According to ML-r²SCAN, Zn<sub>9</sub>Rh<sub>9</sub>S<sub>16</sub>O<sub>8</sub> in C2/m has an estimated band gap of 0.0 eV.
According to ML-r²SCAN, a crystalline Mo<sub>3</sub>Ru electrode on a-Al<sub>2</sub>O<sub>3</sub> (remark: a learned potential made the glass) has a unrelaxed work of separation of 2.3 J/m².
According to ML-r²SCAN, the (11-20) CoBaPO<sub>4</sub> surface in R-3 (from the bulk band edges) has an ionization potential of 5.5 eV.
According to ML-r2SCAN+rVV10, Zr(HPO<sub>3</sub>)<sub>2</sub> in P-3 has a hole mass of 2.8 m_e.